Predictions of a model fitted to DFT for materials that may not exist (not simulated directly).

With ML-r²SCAN and r²SCAN+rVV10, we obtain for Cu2SSe2Si (Cmc21) an electronic polarisability of 20 Å³ per formula unit.

Calculations on trigonal Cr2K3NaO8 with ML-r²SCAN yield a hole mass (along c) of 8 m_e.